Note: every value here is a machine-learned estimate of the named method's result; none was calculated or measured. Some random noise has been added.

Checked the ML-predicted HSE06 neutral-state binding energy for the Li_i defect and a single N interstitial side by side in Ge (Fd-3m) and got 1.87 eV.
The ML-predicted HSE06 pairwise binding energy for a complex of substitutional Bi on the Ge site and an empty Si lattice site at nearest-neighbour separation in SiGe (remark: all defects neutral) is about 2.0 eV.
The table lists the ML-predicted r2SCAN best-site segregation energy (interface minus semiconductor interior) for the NiGa (CsCl type)/Si(001) heterointerface hosting one Zr atom in an interstitial position (remark: an idealized interface) as -2.30 eV.
The entry for an interstitial Ta atom trapped by a vacancy decorated with one C on adjacent substitutional sites in silicon records the ML-predicted HSE06 attachment energy (one extra neutral interstitial joining a neutral cluster, positive if bound) as 4.5 eV.
Result for the first-neighbour pair formed by an extra Ta atom on the monolayer and an extra Mo atom on the monolayer in monolayer WS2, ML-predicted HSE06 level, defect-pair binding energy (all species neutral, positive for attraction): 2.7 eV.
The interfacial segregation energy (energy at the preferred interface site, taking the semiconductor interior as zero) that ML-predicted r2SCAN assigns to the Ni2In3/Si(001) interface with interstitial Zn (remark: an idealized interface) is -2.3 eV.
For one S atom in an interstitial position at the interface that Si(111) forms with TiC (remark: an idealized interface), the segregation energy (final minus initial energy as the dopant leaves the semiconductor interior for the best interface site) at the ML-predicted r2SCAN level of theory is -2.5 eV.
For Ni(001) on tetragonal zirconia-type ZrO2(101) with S impurities at 3.3e14 cm⁻² between them (remark: this method failed a lab check: a work of adhesion's change between two substrates), the work of separation after relaxation expected from ML-predicted r2SCAN+rVV10 is 0.5 J/m2.
The ML-predicted r2SCAN data give the relaxed separation work (lower of the values for leaving the impurity on the film or on the substrate) for the Ag(001)/Ti2N(101) (anti-rutile structure) stack with 2.3e14 atoms/cm² of Cl between the layers (remark: not checked against measurements) as about 0.68 J/m2.
When Zr at an interstitial site at the interface of WB on Si(110) (remark: an idealized interface) is treated with ML-predicted r2SCAN, the dopant segregation energy is about -3.45 eV.
ML-predicted HSE06 puts the pair stabilization energy (energy saved by combining two neutral defects into a neutral complex) for the 1NN complex of Na on the Si sublattice with Ta occupying one Si site in SiGe at 1.6 eV.
For a system consisting of amorphous Y0.6B0.4O1.5 on Si(001) with one Na atom in an interstitial position at the interface (remark: an idealized interface; a learned potential made the glass), the ML-predicted r2SCAN minimum segregation energy (interface minus semiconductor interior, at the most favourable site) is -3.07 eV.
Next is Zr at an interstitial site as a nearest neighbour of vanadium at a site normally held by Ge in germanium, where ML-predicted HSE06 puts the neutral-pair binding energy at about 1.5 eV.
Question: For the In-on-Mo substitution directly beside substitutional O on the S site in monolayer MoS2, what is the pair binding energy (neutral charge states, negative if unbound) in ML-predicted HSE06? Answer: 0.67 eV.
Our ML-predicted HSE06 estimate of the overall binding energy for a vacant site bordered by two Be and one Bi in substitutional positions in silicon (remark: all defects neutral) is about 5.7 eV.
